According to ML-r²SCAN+rVV10 with HSE06 band edges, a tellurium self-interstitial in CsAcTe2 (Fd-3m, No. 227) (growth conditions most conducive to defect formation) (remark: further charges may be stable) has a formation energy with the Fermi level at midgap of 1.39 eV. At the ML-DFT-PBEsol level, the (114) surface of CaAu2Pt (I4/mmm) shows an E_vac − E_F of 3.85 eV. According to ML-DFT-r2SCAN, Mn solute in Cu at 500 K has a free energy change per solute atom on segregation from the bulk to grain boundaries of -0.24 eV. At the ML-DFT-r2SCAN level, K2ReSe6 (P42/mnm) shows a shear modulus G of 8.5 GPa. At the ML-DFT-r2SCAN level, Sr3Ga6Sn5 (R-3m, No. 166) shows an intrinsic resistivity at 300 K of 56 μΩ-cm. At the ML-r²SCAN+rVV10 with HSE06 band edges level, substitutional iodine on the selenium site in Mg4Se3S (Pmn2_1, No. 31) (remark: further charges may be stable) shows an acceptor ionization energy (0/-) of 3.88 eV. At the ML-r²SCAN with HSE06 band edges level, CrSi in contact with ZnTe(001) (remark: this method failed a lab check) shows an electron barrier height of 1.30 eV. According to ML-r²SCAN+rVV10, LaZn3As3 (Ama2, No. 40) has a shear modulus G of 36.3 GPa. At the ML-r²SCAN+U level, Ca2Bi2O7 (C2, No. 5) (T = 300 K) shows a κ_lat without phonon-isotope scattering of 2.99 W/m·K. At the ML model of a dielectric-dependent hybrid + SOC level, the interface of β-AlxIn1−xGaO3 (x = 0.75) with β-(AlxGa1−x)2O3 (x = 0.625), strained to β-Al1.25In0.5Ga0.25O3 (−201) (remark: this method failed a lab check) shows a valence band step from β-Al1.25Ga0.75O3 to β-Al0.75In0.25GaO3 of 0.31 eV. At the ML-DFT-r2SCAN level, the (130) surface of Mg8In2Ga (C2/m) shows a γ_surf of 0.64 J m-2. At the ML-r²SCAN+U on a learned potential's paths level, Ba migration by the vacancy mechanism in Ba3LaMn2Te2O12 (P1) (charge: 2, path: the easiest) shows a barrier height for migration of 2.53 eV. According to ML-DFT-PBEsol, CaNb3N4 (Pm-3m) has an intrinsic resistivity at 300 K of 34.2 μΩ-cm. At the ML-r²SCAN+rVV10 level, GePTe (Pnna, No. 52) shows an E_f of -0.02 eV per atom. At the ML-DFT-r2SCAN level, the (021) surface of LiSr4SiS4 (Pban) (from the bulk band edges) shows an ionisation energy of 3.08 eV. At the ML-DFT-HSE06 level, Cu2AuInNa4 (Cmm2, No. 35) shows an estimated band gap of 0.00 eV. According to ML-HSE06 + SOC, the interface of In0.625Al0.375As0.5625Sb0.4375 with In0.9375Ga0.0625As0.9375Sb0.0625, strained to InP (001) (remark: this method failed a lab check) has a conduction band step from In0.625Al0.375As0.5625Sb0.4375 to In0.9375Ga0.0625As0.9375Sb0.0625 of -0.76 eV. At the ML-r²SCAN with hybrid band edges level, an a-Zr0.6Si0.4O1.1Sm0.47 gate dielectric on GaN (remark: a learned potential made the glass; this method failed a lab check; 4f levels left out) shows a conduction-edge offset (Zr0.6Si0.4O1.1Sm0.47 minus GaN) of 1.25 eV. According to ML-DFT-r2SCAN, Y2MgNi2(311) surface (P4/mbm, No. 127) has an E_vac − E_F of 3.35 eV. According to ML-r²SCAN with HSE06's shift, a-YZnNbON (19.2 at.% Y, 17.1 at.% Zn, 6.4 at.% Nb, 48.1 at.% O and 9.2 at.% N) (remark: a learned potential made the glass; this method failed a lab check) has an estimated Tauc optical gap of 3.57 eV. According to ML-DFT-HSE06, RbScMo2O8 (P-3m1, No. 164) has an estimated band gap of 5.23 eV. According to ML-DFT-r2SCAN, Fe-Pt-Al metallic glass (18 at.% Pt and 9 at.% Al, balance Fe) (remark: a learned potential made the glass) has an energy of formation from the elements of -0.08 eV per atom. At the ML-r²SCAN+rVV10 level, TlHg3Cd3GeAs3Se12 (R3, No. 146) shows a shear modulus G of 11.4 GPa. At the ML-r²SCANh level, AgInFe14O24 (P1, No. 1) shows an estimated band gap of 1.04 eV. At the ML-r²SCAN+rVV10 with HSE06 band edges level, a barium vacancy defect in Ba2Au4SeS (I4/mcm, No. 140) (remark: further charges may be stable) shows an acceptor ionization energy (0/-) of 0.07 eV. At the ML model of a dielectric-dependent hybrid + SOC level, the interface of β-AlGaO3 with β-Al0.75In0.5Ga0.75O3, strained to β-AlGaO3 (001) (remark: this method failed a lab check) shows a conduction band step from β-AlGaO3 to β-Al0.75In0.5Ga0.75O3 of -1.05 eV. According to ML-DFT-r2SCAN, NiMgZnF6 (P-31c, No. 163) has a high-frequency dielectric constant ε_∞ of 2.35. According to ML-DFT-r2SCAN, Al2GeO5 (P-1, No. 2) has an ε(0) of 8.6. At the ML-r²SCAN+rVV10 level, a-AlBON (34.6 at.% Al, 6.6 at.% B, 52.9 at.% O and 5.9 at.% N) (remark: a learned potential made the glass) shows an energy of formation from the elements of -2.90 eV per atom. At the ML-DFT-HSE06 level, Ba2FePt3P4 (P-4m2) shows an estimated band gap of 0.00 eV. At the ML-r²SCAN+U level, PbTiO2 (I-4m2, No. 119) shows an incompressibility of 90 GPa. According to ML-DFT-HSE06, YPaO4 (R-3m, No. 166) has an estimated band gap of 4.80 eV.